# A fitted model's guesses for real and hypothetical materials

With ML-DFT (r2SCAN), we obtain for amorphous Ta2O5-TiO2-Al2O3 (molar ratio 84.9:11.3:3.8) (remark: a learned potential made the glass) a static dielectric constant of 18.7.